Estimates for ideal, clean interfaces

| Formula | Functional | Remark | Work of separation W_sep [J m⁻²] |
|---|---|---|---|
| film of tetragonal Mo3B2(100) on orthorhombic LaInO3(001) | estimated r²SCAN+rVV10 | this method failed a lab check: work of separation | 2.91 |
| film of hexagonal TaSi2(0001) on cubic BaSnO3(110) | estimated r²SCAN+rVV10 | this method failed a lab check: work of separation | 2.6 |
| film of trigonal TiSe2(0001) on tetragonal Nb4N5(100) | estimated r²SCAN+rVV10 | - | 1.05 |
| Rh(111)/graphite-type C(0001) interface | estimated r²SCAN+rVV10 | this method failed its lab check | 0.83 |
| film of hexagonal Nb2GaC(0001) on tetragonal Hf3Te2(001) | estimated r²SCAN+rVV10 | - | 2.04 |
| AgMg(110)/VSi2(0001) interface | estimated r²SCAN+rVV10 | this method has passed no lab check, and failed one on pairs that react | 2.14 |
| film of hexagonal Ta4AlC3(0001) on cubic ZrMo2(110) | estimated r²SCAN+rVV10 | - | 4.5 |
| Ag(001) on Ta2Si(101) (CuAl2 structure) | estimated r²SCAN+rVV10 | this method has passed no lab check, and failed one on pairs that react | 2.49 |